compound  space group  system  theory  remark  result
CeI2Cl  C2/m  -  ML-r2SCAN+rVV10  -  formation energy -2.00 eV/atom
Hg$_{4}$Te$_{2}$SeS  No. 82  -  ML-r2SCAN+rVV10  -  shear modulus 13.0 GPa
Ge$_{2}$SeS  No. 26  N-on-Se substitution, in the growth environment that most promotes this defect  ML-r2SCAN+rVV10 with HSE06 band edges  further charges may be stable  formation energy with Fermi level in mid gap 1.70 eV
Ti$_{6}$RhPd$_{5}$  No. 71  -  ML-DFT-r2SCAN  -  plasma frequency 4.05 eV
In$_{0.1875}$Al$_{0.6875}$Ga$_{0.125}$N/InAlN (In fraction 0.1875) heterojunction, coherently strained to (10$\bar{1}$0)-oriented Al$_{0.1875}$Ga$_{0.8125}$N  -  -  ML-HSE06 with spin–orbit coupling  this method failed a lab check  electron barrier from the first layer into the second 0.07 eV
Sr$_{2}$RhAu$_{3}$Sn$_{4}$  No. 115  -  ML-DFT-r2SCAN  -  plasma frequency 4.70 eV
RbBa2Sc3Sn11O29  R-3  -  ML-r2SCAN+U  -  shear modulus 46.6 GPa
Sr$_{2}$PdMg$_{3}$  No. 25  -  ML-DFT-r2SCAN  -  estimated band gap 0.00 eV